Estimated by a model fitted to DFT

compound & method & remark & work of separation (WoS) [J/m2] \\
\hline
KPrTe2(10-14) (R-3m) on top of BeAl2O4(010) (Pnma) & ML-estimated r²SCAN+rVV10 & - & 1.12 \\
HoMg(100) (Pm-3m) on top of TmAu(100) (Pm-3m) & ML-estimated r²SCAN+rVV10 & - & 2.78 \\
Fm-3m ZrB12(110) on P-3m1 BaMg2As2(10-11) & ML-estimated r²SCAN+rVV10 & this method failed a lab check: work of separation & 1.69 \\
I4/mmm TiGa3(001) on C2/m In2Si2O7(110) & ML-estimated r²SCAN+rVV10 & this method failed a lab check: work of separation & 2.07 \\